{"compound": "Sr₂OClBr", "space_group": "C2/m", "method": "ML-r²SCAN+rVV10", "predicted bandgap [eV]": 3.89}